ML estimates (not simulated directly)

compound	method	remark	work of separation [J/m²]
Al(111) on PdSi(011) (MnP structure)	ML-r²SCAN+rVV10	this method failed a lab check	2.03
Cu(111) on NiSi(111) (MnP structure)	ML-r²SCAN+rVV10	this method failed a lab check	3.10
Cr(110) on MoN-ended MoN(11−20) (δ-MoN structure)	ML-r²SCAN+rVV10	this method failed a lab check	4.09
CuPd (110)–Mo$_{2}$C (101) interface	ML-r²SCAN+rVV10	this method failed a lab check	3.56
Sn(100) on Bi2O3(010) (bismite structure)	ML-r²SCAN+rVV10	this method failed a lab check	0.45
Na (110)–Mo-ended Mo$_{3}$Si (001) interface	ML-r²SCAN+rVV10	this method failed a lab check	1.39
Rh (001)–tungsten carbide-structured TaN (10$\bar{1}$0) interface	ML-r²SCAN+rVV10	this method failed a lab check	3.29
Au (111)–Sn-ended CaSnO$_{3}$ (010) interface	ML-r²SCAN+rVV10	this method failed a lab check	1.16
Sn (100)–La$_{2}$SiO$_{5}$ (100) interface	ML-r²SCAN+rVV10	this method failed a lab check	0.70
Co (0001)–Nb-ended NbB$_{2}$ (0001) interface	ML-r²SCAN+rVV10	this method failed a lab check	5.20
Os (0001)–WO$_{3}$ (001) interface	ML-r²SCAN+rVV10	this method failed a lab check	0.90
Fe(110) on Na2O(111) (antifluorite structure)	ML-r²SCAN+rVV10	this method failed a lab check	0.60
Bi (0001)–Ta$_{2}$Si (101) interface	ML-r²SCAN+rVV10	this method failed a lab check	1.66
Ca (111)–B-ended ReB$_{2}$ (0001) interface	ML-r²SCAN+rVV10	this method failed a lab check	2.62
Ag (001)–Ti$_{5}$Si$_{3}$ (10$\bar{1}$0) interface	ML-r²SCAN+rVV10	this method failed a lab check	2.42
Ag(001) on Nb2C(01−11) (anti-CdI2 structure)	ML-r²SCAN+rVV10	this method failed a lab check	2.45
Ir (001)–MoC (10$\bar{1}$0) interface	ML-r²SCAN+rVV10	this method failed a lab check	5.70
W(110) on LaScO3(001) (orthorhombic perovskite structure)	ML-r²SCAN+rVV10	this method failed a lab check	2.08
Pb (111)–BaO-ended BaSnO$_{3}$ (001) interface	ML-r²SCAN+rVV10	this method failed a lab check	0.49
Os (0001)–ZnAl$_{2}$O$_{4}$ (001) interface	ML-r²SCAN+rVV10	this method failed a lab check	1.09
Ir(111) on K-ended KMgF3(001) (cubic perovskite structure)	ML-r²SCAN+rVV10	this method failed a lab check	0.36
Co (0001)–WO$_{2}$ (100) interface	ML-r²SCAN+rVV10	this method failed a lab check	2.11
Ce(001) on Sc2Si2O7(111) (thortveitite structure)	ML-r²SCAN+rVV10	this method failed a lab check	1.51
Ag (001)–BaWO$_{4}$ (001) interface	ML-r²SCAN+rVV10	this method failed a lab check	0.49